Crystal, Symmetry, Method, Result
In6Te4Se3S2, Imm2, ML-DFT (r2SCAN), effective mass (holes) 1.01 m0
AmAl3CuCl12O4, P21/c, ML-r2SCAN+rVV10, effective mass (holes) 9.8 m0
Cs2NiP2Se6, P2_1/c, ML-r2SCAN+rVV10, effective mass (holes) 3.08 m0
sodium copper trifluoride, P2_1/c, ML-DFT (r2SCAN), effective mass (holes) 8.0 m0
Sr2AsIrO6, I4/m, ML-DFT (r2SCAN), effective mass (holes) 2.13 m0
thallium(I) iodide, Fm-3m, ML-r2SCAN+rVV10, effective mass (holes) 0.39 m0
Na8La10N2S17, Cm, ML-DFT (r2SCAN), effective mass (holes) 6.0 m0
AmFeH2CS2Cl6, P2_1/m, ML-DFT (r2SCAN), effective mass (holes) 10.9 m0
α-trilithium hexafluoroaluminate, -, ML-DFT (r2SCAN), effective mass (holes) 13.8 m0
PbCeV2O8, Cm, ML-r2SCAN+U, effective mass (holes) 2.76 m0
KCoInCl6, C2, ML-r2SCAN+U+rVV10, effective mass (holes) 7.9 m0
RbDyTe3Se2, C2/c, ML-r2SCAN+rVV10, effective mass (holes) 0.64 m0
InCrO4Cl, C2/m, ML-DFT (r2SCAN), effective mass (holes) 3.4 m0
Cr2BiS10, P21212, ML-r2SCAN+rVV10, effective mass (holes) 6.4 m0
Sr3La2Mg3Bi3Sb3, C2, "ML-HSE06 with spin-orbit coupling where it matters, averaged at 300 K, over all directions", direction-averaged hole mass from HSE06 0.313 m0
C8H14N2O5, Cc, ML-r2SCAN+rVV10, effective mass (holes) 9.3 m0